However they are worded, all statements below give machine-learned estimates of the named method's results, not calculations or measurements. Some random noise has been added.

The estimated HSE06 number for the E_bind (neutral pair from neutral constituents, isolated defects minus complex) of Sc substituting for Ge complexed with interstitial Mn in zinc-blende SiGe (modeled as an ordered alloy) is about 1.5 eV.
Estimated r2SCAN puts the minimum segregation energy (interface minus semiconductor interior, at the most favourable site) for substitutional N at the boundary between Si(001) and a film of V₂B₃ (relaxed from COD 1510956) (remark: an idealized interface) at -3.0 eV.
For a vanadium interstitial defect adjacent to a Ti dopant on a Ge site in rutile GeO2, the binding energy for neutral defects (energy cost of separating the pair) at the estimated HSE06 level of theory is 1.2 eV.
For the relaxed separation work of the Rh(111)/KTaO₃(110) stack with N at a coverage of 0.55 ML between the layers (remark: this method failed a lab check: a work of adhesion's change between two substrates), estimated r²SCAN+rVV10 yields about 0.4 J/m².
With the estimated r2SCAN functional, the best-site segregation energy (interface minus semiconductor interior) for the a-Ti₀.₈Zr₀.₂O₂/Ge(001) interface with one F atom in an interstitial position (remark: an idealized interface; a learned potential made the glass) works out to -0.9 eV.
Property: bulk-to-interface segregation energy; system: substitutional Zn on the Si site at the junction of a-Ti₀.₈B₀.₂O₁.₆₃N₀.₁₈ and SiGe(001) (remark: an idealized interface; a learned potential made the glass); estimated r2SCAN value: about -0.05 eV.
Estimated r²SCAN+rVV10 predicts the interfacial work of separation for Tl(0001) in contact with Ti₂N(110) across an interface containing O at a dose of 9.5e14 cm^-2 (remark: this method has passed no lab check, and failed one on pairs that react) to be 0.8 J/m².
Q: What is the estimated r²SCAN+rVV10 work of separation (relaxed separated slabs minus the joined interface, per unit area, with the impurity on its preferred side) for the Cr(110)/TiN(110) stack with 0.58 ML of S between the layers (remark: this method has passed no lab check, and failed one on pairs that react)? A: 1.74 J/m².
For substitutional Mg at the interface of ScIn₃ on Si(001) (remark: an idealized interface), the energy of segregation (dopant at the optimal interface site minus dopant in the semiconductor) at the estimated r2SCAN level of theory is -2.9 eV.
